Estimates, from a fitted model

Columns: ML-estimated high-frequency relative permittivity; ML-estimated average volume per atom [Å³]; ML-estimated dielectric constant
Pnma CBr3 is 3.71 28.9 4.21
nickel platinum arsenide (Ni0.3Pt0.7As2) is 26.9 17.28 27.1
potassium antimonide (KSb3) is 14.0 35.9 19.8
R3m Y1.2Er0.8Se3 is 6.7 26.5 15.8
cadmium vanadium chromium sulfide (CdV0.1Cr1.9S4) is 7.3 19.15 10.7
Rb2Te0.08Se0.92 is 3.12 43.4 5.7
rubidium europium fluoride (RbEu2F7) is 2.28 15.77 7.7
SAs2 is 8.3 25.0 12.5
Rb4H6Pd is 3.10 21.3 7.8
europium lanthanum oxide (Eu3La5O12) is 4.13 16.17 22.8
MgTb3GeAs5 is 12.0 22.3 20.4
cadmium silicide (Cd2Si) is 17.5 21.9 22.8
Hf4ZnCu3O12 is 4.64 11.17 25.1
Al0.108Si0.012Ga0.38In0.5P is 9.0 22.7 11.8
Sb0.5AlAs0.5 is 9.2 25.6 11.2
Eu1.764F0.1H2.429I is 5.3 20.2 10.6
tetragonal strontium tin arsenide (SrSnAs2) (I-42d, no. 122) is 10.7 28.7 18.4
GaAsS0.92O3.08 is 3.55 16.20 7.5
rubidium tin mercury sulfide (Rb2SnHgS4) is 4.56 28.6 9.6
Ga4Ge3O12 is 3.13 12.20 8.1
Te21B6Ge2 is 10.3 29.0 15.6
EuFeF5 is 2.47 13.49 8.4
rhombohedral GaClO (R-3m, no. 166) is 3.25 17.36 7.2
Re3As8P is 19.6 17.38 25.1
manganese iron fluoride (Mn0.85Fe0.15F2) is 2.23 12.82 7.6
Al0.64C0.0026In0.1274Ga0.23N is 4.55 11.25 10.1
Cs2CaSnTe4 is 5.4 41.0 9.5
SrSm3Br11 is 3.99 30.2 10.5
SbS is 13.5 25.5 61
cubic cobalt aluminum selenide (CoAl2Se4) (Fd-3m, no. 227) is 6.8 21.9 11.3
TiSO is 9.4 14.86 38.8
cadmium nickel sulfide (Cd0.88Ni0.12S) is 5.8 23.2 10.6